Within ML-r2SCAN meta-GGA, a neutral Zr vacancy in Zr5GeSb3 [P63/mcm] (Zr-rich) is found to have an E$_f$ of 1.55 eV.

Within ML-r2SCAN meta-GGA, a neutral Nb vacancy in Fr3Nb7Ni7Sb8 [F-43m] (Nb-rich) is found to have an E$_f$ of 1.38 eV.

Within ML-r2SCAN meta-GGA, neutral $\mathrm{Va_{Si}}$ in Mn$_2$Si$_2$Y [I4/mmm] (in the silicon-rich limit) is found to have an E$_f$ of 3.00 eV.

Within ML-r2SCAN meta-GGA, a neutral Ca vacancy in CaRh4Si4 [P42/nmc] (Ca-rich) is found to have an E$_f$ of 3.33 eV.

Within ML-r2SCAN meta-GGA, a neutral Mg vacancy in Zn3Mg3PdGa2 [P-62m] (Mg-rich) is found to have an E$_f$ of 1.12 eV.

Within ML-r2SCAN meta-GGA, a neutral nickel vacancy defect in nickel(II) metavanadate [P-1, triclinic] (Ni-rich) is found to have an E$_f$ of 4.99 eV.

Within ML-r2SCAN meta-GGA, a neutral hydrogen vacancy defect in MgZr$_9$Al$_3$HN$_3$ [Cm, monoclinic] (H-rich) is found to have an E$_f$ of 1.68 eV.

A neutral tantalum vacancy defect in HfTaFe$_2$ [P4/mmm, tetragonal] (Ta-rich) was studied in ML-r2SCAN meta-GGA, where its E$_f$ equals 2.57 eV.

Within ML-r2SCAN meta-GGA, a neutral palladium vacancy defect in Hf$_6$Pd$_7$Ga$_{16}$ [Fm-3m, cubic] (Pd-rich) is found to have an E$_f$ of 1.23 eV.

Within ML-r2SCAN meta-GGA, a neutral aluminum vacancy defect in Al$_2$FeSi [F-43m, cubic] (Al-rich) is found to have an E$_f$ of -0.44 eV.

A neutral oxygen vacancy defect in scandium orthoarsenate [P2/c, monoclinic] (O-rich) was studied in ML-r2SCAN meta-GGA, where its E$_f$ equals 3.04 eV.

A neutral phosphorus vacancy defect in Ba$_2$AuP [Pmc2$_1$, orthorhombic] (P-rich) was studied in ML-r2SCAN meta-GGA, where its E$_f$ equals 2.31 eV.

Within ML-r2SCAN meta-GGA, a neutral Mn vacancy in Mn7C3 [Pnma] (Mn-rich) is found to have an E$_f$ of 1.22 eV.

A neutral copper vacancy defect in CuBeGaSe$_3$ [Cc, monoclinic] (Cu-rich) was studied in ML-r2SCAN meta-GGA, where its E$_f$ equals 0.24 eV.

Within ML-r2SCAN meta-GGA, a neutral nitrogen vacancy defect in Tb$_5$YN$_4$ [Cm, monoclinic] (N-rich) is found to have an E$_f$ of 4.42 eV.

A neutral Ir vacancy in Ir5CuGa4 [P4/mmm] (Ir-rich) was studied in ML-r2SCAN meta-GGA, where its E$_f$ equals 0.03 eV.

Within ML-r2SCAN meta-GGA, a neutral oxygen vacancy defect in Pb$_2$Te$_3$O$_8$ [Cmcm, orthorhombic] (O-rich) is found to have an E$_f$ of 2.56 eV.

Within ML-r2SCAN meta-GGA, a neutral ruthenium vacancy defect in Ru$_3$Rh [Amm2, orthorhombic] (Ru-rich) is found to have an E$_f$ of 2.34 eV.

A neutral germanium vacancy defect in MnWGe [P-31m, trigonal] (Ge-rich) was studied in ML-r2SCAN meta-GGA, where its E$_f$ equals 1.19 eV.

Within ML-r2SCAN meta-GGA, a neutral zinc vacancy defect in GeZn$_3$Al$_2$ [P4/mmm, tetragonal] (Zn-rich) is found to have an E$_f$ of -0.14 eV.

Within ML-r2SCAN meta-GGA, a neutral Ga vacancy in Fe9GaGe2 [P4/mmm] (Ga-rich) is found to have an E$_f$ of 2.27 eV.

A neutral selenium vacancy defect in GeSiSe$_4$ [P2$_1$, monoclinic] (Se-rich) was studied in ML-r2SCAN meta-GGA, where its E$_f$ equals 1.44 eV.

Within ML-r2SCAN meta-GGA, a neutral copper vacancy defect in Y$_2$Cu$_2$Si [Cmmm, orthorhombic] (Cu-rich) is found to have an E$_f$ of 0.79 eV.

A neutral O vacancy in Tl2TiSi3O9 [P63/m] (O-rich) was studied in ML-HSE06 hybrid DFT, where its E$_f$ equals 5.33 eV.

Within ML-r²SCAN+U, a neutral oxygen vacancy defect in ZnAlCrO$_4$ [Imma, orthorhombic] (O-rich) is found to have an E$_f$ of 5.74 eV.

Within ML-r2SCAN meta-GGA, a neutral iron vacancy defect in Fe$_2$NbAl [P4/mmm, tetragonal] (Fe-rich) is found to have an E$_f$ of 1.60 eV.

Within ML-r2SCAN meta-GGA, a neutral copper vacancy defect in Cu$_3$ScTe$_4$ [I-42m, tetragonal] (Cu-rich) is found to have an E$_f$ of 0.84 eV.

Within ML-r2SCAN meta-GGA, a neutral oxygen vacancy defect in Pb$_2$Zr$_3$O$_8$ [C2/m, monoclinic] (O-rich) is found to have an E$_f$ of 5.41 eV.

A neutral Y vacancy in YAu3 [Cmcm] (Y-rich) was studied in ML-r2SCAN meta-GGA, where its E$_f$ equals 3.92 eV.

Within ML-r²SCAN+rVV10, a neutral tellurium vacancy defect in ZnBe$_3$Te$_4$ [I-42m, tetragonal] (Te-rich) is found to have an E$_f$ of 3.85 eV.

Within ML-r²SCANh, a neutral selenium vacancy defect in neodymium sesquiselenide [Pnma, orthorhombic] (Se-rich) is found to have an E$_f$ of 3.20 eV.

A neutral sulfur vacancy defect in Cs$_3$Mg$_4$Cu$_4$BiS$_9$ [P-1, triclinic] (S-rich) was studied in ML-r2SCAN meta-GGA, where its E$_f$ equals 2.81 eV.